# Output of a DFT surrogate for known or invented materials (not simulated directly)

Formula; Space group; System; Method; Remark; Result
orthorhombic sodium tetrafluoroaluminate; Cmcm; -; ML-HSE; -; electronic dielectric constant 1.86
monoclinic calcium lanthanum bismuth oxide (Ca₂LaBiO₆); C2/m; gold on the bismuth site, in the growth that favours it most; ML-r2SCAN with HSE06 band edges; further charges may be stable; formation energy (EF = Eg/2) 1.67 eV
UPSe; P4/nmm; -; ML-DFT-LDA; -; rigidity modulus 57 GPa
monoclinic ordered MgSe₀.₂S₀.₈; C2/m; -; ML-r²SCAN; without LO-TO splitting; maximum zone-center phonon frequency (no LO-TO splitting) 347 1/cm
monoclinic sodium cobalt fluoride (NaCoF₄); P2₁/c; (11-1) surface plane, from the bulk band edges; ML-r2SCAN+U; -; ionization energy 9.17 eV
Hg₀.₂₅Zn₀.₇₅Se₀.₆₂₅Te₀.₃₇₅/InAs heterojunction, (001) orientation, at the in-plane lattice constant of GaSb; -; -; ML-HSE06 + SOC; this method failed a lab check; ΔEc (InAs relative to Hg₀.₂₅Zn₀.₇₅Se₀.₆₂₅Te₀.₃₇₅) -0.55 eV
trigonal Tl₆SeS₂; P31m; vacant thallium site; ML-r2SCAN+rVV10 with HSE06 band edges; further charges may be stable; charge-state transition level (0/-1) referenced to the VBM 0.04 eV
NiAs₂ on top of ZnS (001); -; -; ML-r2SCAN with HSE06 band edges; this method failed a lab check; n-type Schottky barrier height 1.75 eV
hexagonal intermetallic SrSc₂Al₂Ni; P6₃/mmc; -; ML-r2SCAN+rVV10; -; estimated E_gap 0.00 eV
rhombohedral W₂Mg₂SrBa₃O₁₂; R3m; (21-34) surface plane; ML-r²SCAN; -; γ_surf 1.21 J m-2
cubic Sr₂NaAsF₁₀; P-43m; -; ML-r²SCAN; -; estimated E_gap 4.33 eV
rhombohedral LaSrPS; R3m; -; ML-r2SCAN+rVV10; -; mh* 1.02 mₑ